A fitted model's guesses for materials that may not exist

With ML-HSE06 with spin-orbit coupling where it matters, averaged at 300 K, over all directions, we obtain for ordered HgTe₀.₂S₀.₈ (space group P2₁) (carriers: holes) a direction-averaged hole mass from HSE06 of 0.78 m0.
With ML-r²SCAN, we obtain for RuP₂O₇ (space group I4/mcm) a hole effective mass of 3.6 m0.
Calculations on Rb2AuPSe4 (space group P21/m) with ML-r2SCAN+rVV10 yield a hole effective mass of 0.94 m0.
Calculations on CoAsO₂ (space group P1) with ML-r2SCAN+U yield a hole effective mass of 2.57 m0.
Calculations on Ac2CoInO6 (space group C2/m) with ML-r2SCAN+U yield a hole effective mass of 2.30 m0.
With ML-r2SCAN+U, we obtain for Cs₂TlMoF₆ (space group Fm3̄m) a hole effective mass of 14.8 m0.
Calculations on Sr3PI3 (space group I4132) with ML-r2SCAN+rVV10 yield a hole effective mass of 7.2 m0.
With ML-r2SCAN+rVV10, we obtain for Rb₅AgP₂ (space group P6₃/mmc) a hole effective mass of 2.70 m0.
With ML-r²SCAN, we obtain for Ga₂SiO₅ (space group Cmcm) a hole effective mass of 2.02 m0.
With ML-r2SCAN+rVV10, we obtain for (C₄H₆O₂N₂)(C₄H₄O₄) (space group P1̄) a hole effective mass of 7.0 m0.
Calculations on CaCu(AsO4)(OH) (space group P212121) with ML-r²SCAN yield a hole effective mass of 6.7 m0.
With ML-r2SCAN+U, we obtain for Y4CoRh3O12 (space group P32) a hole effective mass of 6.9 m0.
Calculations on RbSnLaCl₆ (space group P3̄1c) with ML-r2SCAN+rVV10 yield a hole effective mass of 14.7 m0.
With ML-r2SCAN+U, we obtain for Ni₂V₂O₇ (space group C2/c) a hole effective mass of 6.3 m0.
Calculations on AuGaSiO₅ (space group Cm) with ML-r²SCAN yield a hole effective mass of 2.77 m0.
Calculations on ordered Hg₀.₂₅Cd₀.₇₅F₂ (space group Pm3̄m) with ML-r²SCAN yield a hole effective mass of 3.5 m0.